| Compound | Space group | Functional | Remark | Maximum zone-center phonon frequency (no LO-TO splitting) [cm-1] |
|---|---|---|---|---|
| Ga7AlSb8 | F-43m | ML-r²SCAN | without LO-TO splitting | 309 |
| Bi2Cs2Pt | Cmcm | ML-r²SCAN+rVV10 | without LO-TO splitting | 171 |
| FeGa2GeO6 | C2/c | ML-r²SCAN+U | without LO-TO splitting | 769 |
| Ag2HgS4Si | Pc | ML-r²SCAN | without LO-TO splitting | 504 |
| S4SnY2 | R-3m | ML-r²SCAN | without LO-TO splitting | 288 |
| BaTi2CoTeO9 | P-1 | ML-B3LYP | without LO-TO splitting | 785 |
| InZrF7 | P21 | ML-r²SCAN0 | without LO-TO splitting | 686 |
| Cd2GeSSeSn2Te3 | P3m1 | ML-r²SCAN | without LO-TO splitting | 240 |
| AuBa | C2/m | ML-r²SCAN | without LO-TO splitting | 106 |
| Br2Ca6F24Pb7 | P3m1 | ML-r²SCAN | without LO-TO splitting | 435 |
| Be3Cs2S4 | Ibam | ML-r²SCAN+rVV10 | without LO-TO splitting | 621 |
| AlGaLi2O4 | Imm2 | ML-r²SCAN | without LO-TO splitting | 760 |
| Ba3O5Zn2 | P31m | ML-r²SCAN | without LO-TO splitting | 596 |
| BaCaSn | Pnma | ML-r²SCAN | without LO-TO splitting | 174 |
| Ga2GeMgO6 | Imma | ML-r²SCAN | without LO-TO splitting | 799 |
| O9P2SrV2 | Pnma | ML-r²SCAN+U | without LO-TO splitting | 1187 |
| BiO(NO3) | Aem2 | ML-r²SCAN+rVV10 | without LO-TO splitting | 1590 |
| Gd3LiNbO11RbW | P-1 | ML-r²SCAN | without LO-TO splitting | 855 |
| O3PbTi | I4/m | ML-r²SCAN | without LO-TO splitting | 817 |
| As5Bi3O12 | P1 | ML-r²SCAN+D4 | without LO-TO splitting | 792 |
| Y5Ag3 | P63/mcm | ML-r²SCAN | without LO-TO splitting | 171 |
| CaGe2O7Zr | C2 | ML-r²SCAN | without LO-TO splitting | 893 |
| Gd6KO17ScW2 | R3 | ML-r²SCAN | without LO-TO splitting | 821 |
| Ba2Nb4O13Sr | P1 | ML-r²SCANh | without LO-TO splitting | 901 |
| AgBCd2GaSeTe4 | P1 | ML-r²SCAN | without LO-TO splitting | 638 |
| Ag2CuMoO8Ti | P31m | ML-r²SCAN+U | without LO-TO splitting | 832 |
| FH2NZn | Pna21 | ML-r²SCAN | without LO-TO splitting | 3605 |
| Ga2Te3 | Pnnm | ML-r²SCAN+rVV10 | without LO-TO splitting | 249 |
| Al6Na11O4Sn2 | I4/mcm | ML-r²SCAN | without LO-TO splitting | 653 |
| Mg2AuAlS4 | I-42m | ML-r²SCAN | without LO-TO splitting | 425 |
| TiTeF8 | P21/m | ML-r²SCAN+rVV10 | without LO-TO splitting | 725 |
| Ge2Mn | Pna21 | ML-r²SCANh | without LO-TO splitting | 282 |